Estimated by a model fitted to DFT

- InSe(0001) [R3m] with a CaSb2O6(10-11) [P-31m] overlayer: ML-estimated r²SCAN+rVV10 work of separation (WoS) 0.32 J/m²